ML estimates (not calculations)

film of Re(0001) on NaTaO₃(001) by ML-r2SCAN+rVV10 with HSE06 band edges -> Ec − EF at the interface 0.32 eV